Estimated by a model fitted to DFT

{"formula": "film of orthorhombic AlO2H (100) on X1-La2SiO5 (010)", "xc": "surrogate r²SCAN+rVV10", "ideal work of separation (W_sep) [J/m2]": 0.72}
{"formula": "film of cubic hafnium nitride (100) on orthorhombic zinc silicon nitride (100)", "xc": "surrogate r²SCAN+rVV10", "remark": "this method failed a lab check: work of separation", "ideal work of separation (W_sep) [J/m2]": 2.44}
{"formula": "film of cubic cesium chloride (110) on tetragonal magnesium silicon arsenide (001)", "xc": "surrogate r²SCAN+rVV10", "ideal work of separation (W_sep) [J/m2]": 0.41}
{"formula": "film of L12 HfIr3 (110) on hexagonal niobium gallium carbide (0001)", "xc": "surrogate r²SCAN+rVV10", "ideal work of separation (W_sep) [J/m2]": 6.28}
{"formula": "film of hexagonal strontium (0001) on hexagonal calcium monophosphide (10-10)", "xc": "surrogate r²SCAN+rVV10", "remark": "this method failed a lab check: work of separation", "ideal work of separation (W_sep) [J/m2]": 1.27}
{"formula": "film of tetragonal titanium diantimonide (110) on NiAs-type rhodium monotelluride (10-10)", "xc": "surrogate r²SCAN+rVV10", "ideal work of separation (W_sep) [J/m2]": 1.52}
{"formula": "film of bct protactinium (101) on chalcopyrite silver indium telluride (110)", "xc": "surrogate r²SCAN+rVV10", "remark": "this method failed a lab check: work of separation", "ideal work of separation (W_sep) [J/m2]": 2.05}
{"formula": "film of fcc rhodium (100) on tetragonal TiAlN2 (001) [rock salt (100)]", "xc": "surrogate r²SCAN+rVV10", "ideal work of separation (W_sep) [J/m2]": 3.94}
{"formula": "film of cubic cobalt monosilicide (110) on Td-WTe2 (001)", "xc": "surrogate r²SCAN+rVV10", "ideal work of separation (W_sep) [J/m2]": 0.62}
{"formula": "film of orthorhombic silver metasilicate (001) on orthorhombic aluminum tantalate (010)", "xc": "surrogate r²SCAN+rVV10", "ideal work of separation (W_sep) [J/m2]": 1.28}
{"formula": "film of tantalum nitride (10-10) [P-62m] on tetragonal Nb21S8 (110)", "xc": "surrogate r²SCAN+rVV10", "ideal work of separation (W_sep) [J/m2]": 4.72}
{"formula": "film of fcc copper (111) on tetragonal Hf5Te4 (110)", "xc": "surrogate r²SCAN+rVV10", "ideal work of separation (W_sep) [J/m2]": 1.71}